Machine-learning estimates, not calculations

{"compound": "Cmcm YSi(001) on Pnma SrHfO3(010)", "method": "surrogate r2SCAN+rVV10", "remark": "this method failed a lab check: work of separation", "work of separation per unit area [J/m^2]": 1.6}
{"compound": "hexagonal AlN (101̄0) covered by CaCu5-type ThIr₅ (101̄0)", "method": "surrogate r2SCAN+rVV10", "remark": "this method failed a lab check: work of separation", "work of separation per unit area [J/m^2]": 2.6}
{"compound": "tetragonal Pt₂Si (101) covered by cubic Fe (100)", "method": "surrogate r2SCAN+rVV10", "work of separation per unit area [J/m^2]": 3.2}
{"compound": "Pm-3m FeRh(100) on Cmm2 V2MoO8(010)", "method": "surrogate r2SCAN+rVV10", "remark": "this method failed a lab check: work of separation", "work of separation per unit area [J/m^2]": 3.7}
{"compound": "orthorhombic YGe₃ (001) covered by 3C-Ag (100)", "method": "surrogate r2SCAN+rVV10", "work of separation per unit area [J/m^2]": 1.8}